ML estimates for possibly hypothetical materials.

| compound | symmetry | case | functional | formation enthalpy [eV] |
|---|---|---|---|---|
| Mg3In3MoWO11 | R-3m | neutral O vacancy, O-rich | ML-DFT (r2SCAN) | 4.30 |